CrZrNiPt in F-43m by ML-r2SCAN meta-GGA -> shear modulus 34.3 GPa
Mo$_2$B(101) (I4/mcm) on a HfSe$_2$(0001) (P$\bar{3}$m1) substrate by ML-r²SCAN+rVV10 (remark: this method failed a lab check) -> ideal work of separation (W$_{sep}$) 1.39 J/m²
Zr$_2$Ag/CdZnTe$_2$(001) interface by ML-r²SCAN with HSE06 band edges (remark: this method failed a lab check) -> Schottky barrier to the conduction band 0.54 eV
YCuZnSiTe$_4$ in No. 82, yttrium vacancy defect (Vac$_{\mathrm{Y}}$) by ML-DD-RSH-CAM (remark: further charges may be stable) -> (-/0) defect level above the top of the valence band 0.13 eV
MnTl$_2$InGaO$_6$ in No. 1 by ML-r²SCAN+U -> electron effective mass 0.62 m_0
SrTaF7 in P21/m, interstitial H, in the growth that favours it most by ML-r²SCAN with HSE06 band edges (remark: further charges may be stable) -> defect formation energy at mid-gap 0.27 eV
non-crystalline Te$_{27}$La$_{13.9}$O$_{27.2}$N$_{31.9}$ by ML-r²SCAN+rVV10 (remark: a learned potential made the glass) -> formation energy per atom -1.21 eV atom⁻¹
InBiN2O8 in P-1 by ML-r²SCAN+U -> hole effective mass m$_h$* 4.8 m_0